Estimates from a network trained on simulations:

[ML-r²SCAN] Y2AsP (Pmmn): universal anisotropy index (5G_V/GR + KV/KR − 6) = 0.4
[ML-r²SCAN] trigonal Pd₂Bi₃ (P3̄m1, trigonal): Debye temperature from the mean phonon frequency = 160 K
[ML-r²SCAN] tetragonal La₂Au₂Sn (P4₂/mnm, tetragonal): spectral reflectance R(λ) at 450 nm = 52 %
[ML-r²SCAN] monoclinic La₆Y₂ScZn₁₂Si₁₂ (P2/m, monoclinic): lowest unscreened intraband plasma energy over electric-field directions = 1.8 eV